Surrogate-model predictions for real and hypothetical materials:

We ran ML-r²SCAN on MgTiPd2Sb2 (I-42d) (at 300 K) and found that its percentage contribution of four-phonon processes to the scattering of heat-carrying phonons is 4.53. When orthorhombic holmia (Pnma, #62) (at a temperature of 300 K) is calculated with ML-r²SCAN, the percentage contribution of four-phonon processes to the scattering of heat-carrying phonons is 14.5. We ran ML-r²SCAN on Rb2Tl4SiGe2O9 (Cmc21) (at 300 K) and found that its percentage contribution of four-phonon processes to the scattering of heat-carrying phonons is 23.2. When orthorhombic Li3Y(CS3)3 (Ama2, #40) (at a temperature of 300 K) is calculated with ML-r²SCAN, the percentage contribution of four-phonon processes to the scattering of heat-carrying phonons is 20.8. When orthorhombic Hf2TiO5 (Pca21, #29) (at a temperature of 300 K) is calculated with ML-r²SCAN+U, the percentage contribution of four-phonon processes to the scattering of heat-carrying phonons is 3.27. We ran ML-r²SCAN on orthorhombic trilithium tantalate (Pmn21, #31) (at a temperature of 300 K) and found that its percentage contribution of four-phonon processes to the scattering of heat-carrying phonons is 4.14. When Sc2ZnO6 (P-31m) (at 300 K) is calculated with ML-r²SCAN, the percentage contribution of four-phonon processes to the scattering of heat-carrying phonons is 10.8. We ran ML-r²SCAN+rVV10 on rhombohedral CsLiUP2S8 (R-3c, #167) (at a temperature of 300 K) and found that its percentage contribution of four-phonon processes to the scattering of heat-carrying phonons is 13.3.